Values estimated by a neural network for materials that may not exist:

Calculations on trigonal Sc<sub>2</sub>TiN<sub>2</sub> in #164 with ML-r2SCAN meta-GGA yield a resistivity at 300 K of 25 μΩ cm. Calculations on the (0001) facet of rhombohedral Rb<sub>2</sub>PdZn<sub>2</sub> in #166 with ML-RPBE yield an adsorption energy of O by RPBE of -0.4 eV. Calculations on CuAu(101) on top of VSi<sub>2</sub>(11−21) (C40 structure) with ML-r2SCAN+rVV10 (remark: this method failed a lab check) yield a work of separation of 2.7 J/m². With ML-r2SCAN meta-GGA, we obtain for triclinic Cs<sub>2</sub>KTmF<sub>6</sub> in #2 a formation energy of -3.6 eV per atom. With ML-r2SCAN meta-GGA, we obtain for amorphous Si<sub>22.5</sub>B<sub>9</sub>Ba<sub>6</sub>O<sub>58.8</sub>N<sub>3.8</sub> (remark: a learned potential made the glass) a static dielectric constant of 6.0. With ML-r2SCAN meta-GGA, we obtain for a neutral Se vacancy in Mn3Pt2Se8 in C2/m (Se-rich) a formation energy of 1.4 eV. With ML-r2SCAN+rVV10, we obtain for hexagonal Zn<sub>2</sub>S<sub>3</sub> in #187 a bulk modulus of 58 GPa. With an ML model of a dielectric-dependent hybrid+SOC, we obtain for a BiSc<sub>0.75</sub>Al<sub>0.25</sub>O<sub>3</sub>/NaNbO<sub>3</sub> heterostructure, pseudomorphic on GdScO<sub>3</sub>(001) (remark: this method failed a lab check) an electron barrier from the first layer into the second of -0.9 eV. With ML-GW (G0W0 from r2SCAN), we obtain for orthorhombic K<sub>2</sub>HfSiO<sub>5</sub> in #36 a predicted band gap of 7.0 eV. With ML-r2SCAN meta-GGA, we obtain for amorphous calcium-zirconium-magnesium (70 at.% Ca, 19 at.% Zr and 11 at.% Mg) (remark: a learned potential made the glass) a density of 2.2 g/cm³. Calculations on the (111) facet of tetragonal ErPt<sub>6</sub>Ga in #123 with ML-r2SCAN meta-GGA yield a surface energy of 1.8 J/m². Calculations on Y3ScTe4I28 in P-1 with ML-r2SCAN+rVV10 yield a hole mass of 2.9 m_e.